# Values estimated by a neural network for materials that may not exist (not first-principles results)

With ML-DFT-r2SCAN, we obtain for Bi on InGaP2(001) an interfacial energy of 0.58 J m-2.
Calculations on the GaN(0001)/Nb₆C₅ interface with ML-DFT-r2SCAN yield an interfacial energy of 0.09 J m-2.
Calculations on Hf2Ga on CdSe(000-1) with ML-DFT-r2SCAN yield an interfacial energy of -0.34 J m-2.
Calculations on the O-terminated diamond(001)/Mo₃Ga interface with ML-DFT-r2SCAN yield an interfacial energy of -1.49 J m-2.
Calculations on Y3Au2 on AlSb(001) with ML-DFT-r2SCAN yield an interfacial energy of -0.54 J m-2.
Calculations on the BP(110)/In interface with ML-DFT-r2SCAN yield an interfacial energy of 1.34 J m-2.
Calculations on Er3Si5 on β-Ga2O3(100) with ML-DFT-r2SCAN yield an interfacial energy of -3.91 J m-2.
Calculations on the H-terminated diamond(111)/LaSi interface with ML-DFT-r2SCAN yield an interfacial energy of -0.09 J m-2.